Estimates, from a fitted model

For each compound: ML-estimated forbidden gap [eV]; ML-estimated melting point [K]; ML-estimated static dielectric constant
Sm3PN4O | 2.8 2020 24
AlCaHGe | 0.75 1055 22
P4Pd | 0.55 1167 15
Ba1.8Mn0.2HgS5 | 2.0 1156 13
Ge0.95Si0.05I2 | 2.3 560 20
Zn0.88Mg0.12S | 3.7 1731 8
Sn3CoLi2Se8 | 1.0 899 14
ErTmSe2.85S0.15 | 1.8 1716 17